Please note that all values here are machine-learned estimates of the indicated method's results, not actual calculations or measurements. Some random noise has been added.

Estimated interstitial trapping energy (energy before capture minus energy after, neutral charge states throughout) for a dopant-vacancy complex of composition MgV in silicon after capturing an interstitial Ru atom (ML-predicted HSE06): 3.0 eV.
With the ML-predicted HSE06 functional, the binding energy (separated minus paired, all defects neutral) for the C-on-Ge substitution in the first coordination shell of interstitial Zr in Ge works out to about 1.2 eV.
Based on ML-predicted HSE06, the pair binding energy for interstitial Zr and Cr at a site normally held by Zn on neighbouring sites in ZnTe (F-43m) (remark: all defects neutral) is estimated at 1.80 eV.
Within ML-predicted HSE06, the neutral complex binding energy for the W_i defect directly beside an interstitial Ni atom in silicon comes to about 1.5 eV.
Going by ML-predicted HSE06, the pairing energy (isolated neutral defects minus neutral pair, positive if bound) for the Ni_In substitutional defect and Au occupying one In site side by side in InP should be 0.0 eV.
Evaluating the relaxed work of separation (impurity left on the energetically preferred surface) for the interface between Pd(111) and rutile-type IrO2(101) containing 7.1 H atoms per square nanometre (remark: this method has passed no lab check, and failed one on pairs that react) with ML-predicted r2SCAN+rVV10 gives 1.6 J/m2.
The ML-predicted r2SCAN+rVV10 prediction for the relaxed separation work (lower of the values for leaving the impurity on the film or on the substrate) of Cr(110)/HfO2(-111) (baddeleyite structure) with 8.0 atoms of F per square nanometre between film and substrate (remark: this method failed a lab check: a work of adhesion's change between two substrates) is about 1.15 J/m².
Within ML-predicted HSE06, the neutral-interstitial binding energy for interstitial Zr added to a complex of one vacancy and three Sn on adjoining lattice sites in Si (Fd-3m) comes to 1.44 eV.
Method: ML-predicted HSE06; property: binding energy (separated minus paired, all defects neutral); structure: a complex of the Co-on-Si substitution and P substituting for Si at nearest-neighbour separation in SiGe, ordered as zinc blende (the real alloy is random); value: about 1.2 eV.
